# Neural-network predictions for possibly hypothetical materials (not simulated directly)

Compound & Space group & Theory & Energy width ΔE of the hyperbolic window [eV] \\
\hline
Li$_3$Ir$_2$B & C2/c & ML-r2SCAN meta-GGA & 0.04 \\
LuZr$_2$GaFe$_4$Bi & P6$_3$mc & ML-r2SCAN meta-GGA & 0.00 \\